SbZr–a-SiO₂ interface | ML-DFT (r2SCAN) (remark: a learned potential made the glass) | unrelaxed work of separation 0.33 J/m²
monolayer MoSe2 on Cu(110) | ML-r2SCAN+rVV10 with HSE06 band edges (remark: this method failed a lab check) | electron barrier 0.59 eV
CaMn₄C₃ in P-4m2, #115 | ML-DFT (r2SCAN) | bulk modulus 119 GPa
ZnSnO3 in R3c, interstitial C | an ML model of the study of a defect (r2SCAN, against HSE06's band edges) (remark: further charges may be stable) | defect's formation energy in mid-gap, under the growth that favours it -0.32 eV
Rb8In11I in R-3c | ML-r2SCAN+rVV10 | shear modulus 8.5 GPa
W₃Pt–a-ZrO₂ interface | ML-DFT (r2SCAN) (remark: a learned potential made the glass; this method failed a lab check) | effective work function 4.19 eV
ZnMnCoO₄(001) surface in Pnma, #62 | ML-DFT (r2SCAN) | surface energy 1.11 J/m2
NbRh₃/Ge(110) Schottky contact | ML-DFT (r2SCAN) | interface energy 0.30 J/m²
Nb4P3N in P63/mmc | ML-DFT (r2SCAN) | shear modulus 130 GPa
CoNiBeSi in P4mm, #99 | ML-DFT (r2SCAN) | plasma frequency 5.47 eV
NbGa₅Ge₆Ru₂Rh(201) surface in Cmmm, #65 | ML-DFT (r2SCAN) | surface energy 1.11 J/m2
Sn2Ir2Cu in Immm, (103) surface | ML-DFT (r2SCAN) | work function 4.64 eV